ML-r²SCAN gives Mg2Be3CdSe2S4 [Pm] a compression modulus of 70 GPa.

ML-r²SCAN gives Cu6FeSbO8 [C2/m] a compression modulus of 133 GPa.

ML-r²SCAN predicts that Ce3V7B2 [Pmc21] has a compression modulus of 101 GPa.

ML-r2SCAN+U gives Pb2CdMoO6 [I-43m] a compression modulus of 60 GPa.

ML-r2SCAN+rVV10 gives Ba2La3YB36 [I4mm] a compression modulus of 159 GPa.

ML-r²SCAN gives Ba2Zn2Si3 [Cmcm] a compression modulus of 53 GPa.

ML-r²SCAN gives Ta5Mo4Co [P4/mmm] a compression modulus of 233 GPa.

ML-r²SCAN predicts that Sr6Y2O9 [P-31m] has a compression modulus of 97 GPa.

ML-r²SCAN gives TmCuFe [P63/mmc] a compression modulus of 94 GPa.

ML-r²SCAN gives Cs3Na2Ga5P5 [P-31m] a compression modulus of 33.1 GPa.

ML-r²SCAN gives NiCu4Al [P-6] a compression modulus of 165 GPa.

ML-r2SCAN+rVV10 gives LaSb(AsO4)2(SO4) [Cc] a compression modulus of 58 GPa.

ML-r²SCAN gives Cu12BiSb3Pd3Pt [Cmcm] a compression modulus of 130 GPa.

ML-r2SCAN+rVV10 gives AlSn8P [R3m] a compression modulus of 50.4 GPa.

ML-r²SCAN predicts that Zr2TaN2 [C2/m] has a compression modulus of 229 GPa.

ML-LDA gives ErRu2Ge2 [I4/mmm] a compression modulus of 162 GPa.